Machine-learning estimates, not calculations

surrogate r2SCAN+rVV10 run on YCu5(10-10) (P6/mmm) on top of InSe(0001) (R3m) (remark: this method failed a lab check: work of separation) finished: work of separation = 1.4 J/m²
surrogate r2SCAN+rVV10 run on LaGaO3(100) with a Cd(0001) overlayer (remark: this method failed a lab check: a work of adhesion's change between two substrates) finished: work of separation = 0.66 J/m²